Crystal & Space group & Theory & Elastic tensor component C$_{33}$ [GPa] \\
\hline
Y3GaSi3 & Imm2 & ML-r2SCAN & 198 \\
CaRh$_{2}$B$_{2}$O & I4/mmm, no. 139 & ML-r2SCAN & 302 \\
CaMgGeO$_{4}$ & Imma, no. 74 & ML-r2SCAN & 194 \\
Sr$_{4}$ErTmIn$_{2}$Se$_{10}$ & P$\bar{1}$, no. 2 & ML-r²SCAN+rVV10 & 77 \\
Ta$_{5}$ReC$_{6}$ & C2/m, no. 12 & ML-r2SCAN & 591 \\
Sc$_{3}$NiPt$_{2}$Al$_{3}$ & P$\bar{6}$2m, no. 189 & ML-r2SCAN & 148 \\
Ni$_{8}$Al$_{21}$ & I4$_{1}$/a, no. 88 & ML-r2SCAN & 224 \\
CoCu$_{2}$Te$_{2}$Rh$_{18}$Se$_{4}$ & R3, no. 146 & ML-r2SCAN & 207 \\
Ba3OSe2 & P-3m1 & ML-r²SCAN+rVV10 & 74 \\
Sn$_{5}$S$_{7}$ & C2/m, no. 12 & ML-r²SCAN+rVV10 & 55 \\
K$_{6}$Zn$_{3}$I$_{5}$Br$_{7}$ & Cmme, no. 67 & ML-r²SCAN+rVV10 & 23 \\
Y4CSe2Te & P2/m & ML-r2SCAN & 144 \\
C7H7CoNO6 & C2/c & ML-r²SCAN+rVV10 & 62 \\
CeTiInN & P$\bar{3}$m1, no. 164 & ML-r2SCAN & 185 \\
Hf$_{8}$CoSi$_{3}$ & P422, no. 89 & ML-r2SCAN & 207 \\
Sr$_{2}$Rh$_{5}$Si$_{4}$ & Fmmm, no. 69 & ML-r2SCAN & 233 \\
DyInSn & P6$_{3}$mc, no. 186 & ML-r2SCAN & 88 \\
TaMoTe4 & Pmn21 & ML-r2SCAN & 52 \\
MgSnPtO$_{6}$ & P$\bar{3}$1c, no. 163 & ML-r2SCAN & 157 \\
La$_{2}$Rh$_{5}$Ga$_{4}$ & Fmmm, no. 69 & ML-r2SCAN & 218 \\
Y2Au2CuSi3 & Amm2 & ML-r2SCAN & 195 \\
BaNi$_{4}$Ga$_{6}$ & P$\bar{6}$m2, no. 187 & ML-r2SCAN & 166 \\
AgZn2GaS4 & I-42m & ML-r2SCAN & 96 \\
TaMo$_{4}$ & C2/m, no. 12 & ML-r2SCAN & 421 \\
HgZnO$_{2}$ & C2/c, no. 15 & ML-r²SCAN+U & 155 \\
SeO & Pca21 & ML-r²SCAN+rVV10 & 35 \\
Pd$_{2}$PtSi & P4/mmm, no. 123 & ML-r2SCAN & 297 \\
HfNi$_{4}$As$_{4}$ & I4/mmm, no. 139 & ML-r²SCAN+rVV10 & 214 \\
CuRh$_{15}$ & P4/mmm, no. 123 & ML-r2SCAN & 409 \\
InGaCr$_{2}$O$_{6}$ & R3, no. 146 & ML-r²SCAN+U & 302 \\
Ti$_{4}$MnCo$_{5}$ & P4/mmm, no. 123 & ML-r2SCAN & 284 \\
Sc$_{2}$Ti & I4/m, no. 87 & ML-r2SCAN & 96 \\